Surrogate-model predictions

Within ML-estimated r2SCAN+rVV10, a Pm3̄m FeRh (100)/Fm3̄m ZrB₁₂ (110) junction is found to have an interfacial work of separation of 5 J/m².

Within ML-estimated r2SCAN+rVV10, an Ir (001) coating on B-terminated MgB₂ (101̄4) (remark: this method has passed no lab check, and failed one on pairs that react) is found to have an interfacial work of separation of 4.2 J/m².

a Pnma TiSi (110)/P6̄m2 WC (112̄0) junction was studied in ML-estimated r2SCAN+rVV10, where its interfacial work of separation equals 3.9 J/m².

Within ML-estimated r2SCAN+rVV10, a Fm3̄m TbTe (100)/I4/mmm PbF₄ (001) junction (remark: this method failed a lab check: work of separation) is found to have an interfacial work of separation of 5.1 J/m².